Estimates from a network trained on simulations.

Crystal & Space group & Method & Remark & Result \\
\hline
glassy Ga36Ge21Se43 & - & ML-r2SCAN+D3 & a learned potential made the glass & estimated E_gap (excl. tail states) 1.73 eV \\
ZrCuAgTe3 & C2/m, No. 12 & ML-r2SCAN and r2SCAN+rVV10 & - & ion-clamped dielectric constant 14.5 \\
amorphous Al43Zr31Sc26 oxide & - & ML-r2SCAN+rVV10 & a learned potential made the glass & gravimetric density 4.17 g/cm3 \\
Zr4ScN5 & I4/m, No. 87 & ML-r²SCAN & - & bulk modulus B 257 GPa \\
V4SrO11 & P6_322, No. 182 & ML-r²SCAN & - & bulk modulus B 58 GPa \\
Mo9O23F8 & Pc, No. 7 & ML-r2SCAN+U and HSE06 & - & static εr 16.4 \\
Be35Si3Ge2N30 & I-4m2, No. 119 & ML-r²SCAN & - & me* 0.53 m₀ \\
La3B2N4 & Immm, No. 71 & ML-r2SCAN, from the Fermi surface & - & mean plasma frequency 2.42 eV \\